- cubic ThN(111) covered by orthorhombic Pd7Se4(110), lattice match 3: ML-r2SCAN+rVV10 (remark: this method failed a lab check) work of separation 4.0 J/m²
- Fm-3m K2PdCl6(111) on P63/mmc BN(0001): ML-r2SCAN+rVV10 (remark: this method failed a lab check) work of separation 0.3 J/m²
- cubic C(111) covered by orthorhombic MgTi2O5(110), lattice match 2: ML-r2SCAN+rVV10 (remark: this method failed a lab check) work of separation 2.4 J/m²
- rhombohedral MgCN2(01-12) covered by fcc Ag(100): ML-r2SCAN+rVV10 (remark: this method failed a lab check) work of separation 0.5 J/m²